Estimated by a model fitted to DFT

fcc Ni(110) grown on orthorhombic SrBi₂Ta₂O₉(100)
functional: surrogate r²SCAN+rVV10
remark: this method failed a lab check: work of separation
separation work: 1.82 J/m2

tetragonal Mo₃B₂(100) grown on orthorhombic LiC(101)
functional: surrogate r²SCAN+rVV10
remark: this method failed a lab check: work of separation
separation work: 1.92 J/m2

α-Pt₂Si(101) grown on rhombohedral Sr₂NI(0001)
functional: surrogate r²SCAN+rVV10
remark: this method failed a lab check: work of separation
separation work: 0.45 J/m2

cubic La(100) grown on half-Heusler TaRuSb(100)
functional: surrogate r²SCAN+rVV10
remark: this method failed a lab check: work of separation
separation work: 2.54 J/m2

cubic BaNbO₃(100) grown on tetragonal BaTiO₃(100)
functional: surrogate r²SCAN+rVV10
remark: this method failed a lab check: work of separation
separation work: 3.06 J/m2

tetragonal Y₂BiO₂(001) grown on monoclinic HfTe₃(001)
functional: surrogate r²SCAN+rVV10
separation work: 2.16 J/m2

fluorite-type NiSi₂(110) grown on monoclinic Gd₃BiO₃(201̄)
functional: surrogate r²SCAN+rVV10
remark: this method failed a lab check: work of separation
separation work: 1.79 J/m2

cubic LaSe(100) grown on bcc Cr(100)
functional: surrogate r²SCAN+rVV10
separation work: 1.24 J/m2